Calculated results with some random noise added

crystal  symmetry  case  method  result
cubic BN  -  O(i)(0)  approximate r2SCAN  migration barrier (in all three dimensions) 2.29 eV
Si  Fd-3m  Na(i), q = +1, diamond-cubic  approximate r2SCAN  long-range migration barrier (in all three dimensions) 0.72 eV
Ni  Fm-3m  vacancy-mediated Mo diffusion, fcc, on Ni's site, paired with a vacancy of Ni  approximate r2SCAN  migration barrier (in all three dimensions) 1.22 eV
GaAs  F-43m  migration of interstitial F, zinc-blende, charge -1  approximate r2SCAN  migration barrier (in all three dimensions) 0.95 eV
zinc-blende AlAs  -  interstitially diffusing O carrying total charge -2  approximate r2SCAN  migration enthalpy (in all three dimensions) 2.55 eV
Y2O3  -  La atom at an interstitial site in charge state +3, bixbyite  approximate r2SCAN  migration barrier (in all three dimensions) 1.52 eV